Predictions of a model fitted to DFT for possibly hypothetical materials (not first-principles results).

Formula  Space group  Theory  Result
BaGeGa2Se6  P1, #1  ML-HSE  ion-clamped dielectric constant 6.20
Lu2AlVO6  P21/c  ML-r2SCAN+U and HSE06  ion-clamped dielectric constant 4.14
C18H28N2O2  P-1, #2  ML-r²SCAN  r2SCAN-calculated ε_inf 2.68
ScAg3Sb2S6  P-1, #2  ML-r²SCAN  ion-clamped dielectric constant 9.5
MgSc2Al4GeN8  P-3m1, #164  ML-r²SCAN  ion-clamped dielectric constant 5.50
NaLiGa2Cl6  Pnnm, #58  ML-r2SCAN and r2SCAN+rVV10  ion-clamped dielectric constant 2.90
YPaSe4  R-3m, #166  ML-r2SCANh  ion-clamped dielectric constant 8.5
AgCd2BiS4  Cm, #8  ML-HSE  ion-clamped dielectric constant 6.59
Li7SbS2  Imm2, #44  ML-r²SCAN  ion-clamped dielectric constant 5.34
AlLa2FeO6  P63/m, #176  ML-HSE06, on the structure from r2SCAN  ion-clamped dielectric constant 4.56
Al2Te5  Cmc21, #36  ML-r2SCAN and r2SCAN+rVV10  ion-clamped dielectric constant 10.6
cesium cobalt trichloride  P63/mmc, #194  ML-HSE  ion-clamped dielectric constant 3.01
Ca4AsH5  C2/m  ML-r2SCANh  ion-clamped dielectric constant 5.08
Sr3BiO5  P21/c, #14  ML-HSE  ion-clamped dielectric constant 4.32
HgGeF6  R-3, #148  ML-HSE  ion-clamped dielectric constant 2.37
Na2YScTe8  P63  ML-HSE  ion-clamped dielectric constant 9.9
Ba3SiO4(O2)  C2/c  ML-HSE  ion-clamped dielectric constant 3.12
lithium niobate  R-3c, #167  ML-r²SCAN  r2SCAN-calculated ε_inf 5.56
CsMgNiCl6  C2, #5  ML-r2SCAN+U+rVV10 and HSE06  ion-clamped dielectric constant 3.24
Ag2Ga2Te3S  C2, #5  ML-HSE  ion-clamped dielectric constant 8.1
gadolinium indate  Pnma, #62  ML-HSE06, on the structure from r2SCAN  optical dielectric constant ε∞ calculated with HSE06 4.19
LaTiTaO6  C2, #5  ML-r²SCAN  ion-clamped dielectric constant 4.53
TmV6Bi2AtO19  P4/mmm, #123  ML-HSE  ion-clamped dielectric constant 4.66
CuTaO3  R-3c, #167  ML-r²SCAN  r2SCAN-calculated ε_inf 8.1
Rb2HgI4  I-4, #82  ML-r2SCAN and r2SCAN+rVV10  ion-clamped dielectric constant 3.70
CsBeP  P4/nmm, #129  ML-r2SCAN+rVV10 and HSE06  ion-clamped dielectric constant 5.88
Y2InTaO7  Imma  ML-r²SCAN  ion-clamped dielectric constant 4.34
CsCO2  Imm2  ML-HSE  ion-clamped dielectric constant 2.30
Sr2ZrTiO6  Fm-3m, #225  ML-HSE  ion-clamped dielectric constant 4.48
AgGaO2  R-3m  ML-HSE  ion-clamped dielectric constant 5.00
Tb2InCuSb2O11  Cm, #8  ML-r²SCAN  r2SCAN-calculated ε_inf 5.17
Cu2SrGeTeSe3  P21, #4  ML-HSE  ion-clamped dielectric constant 7.63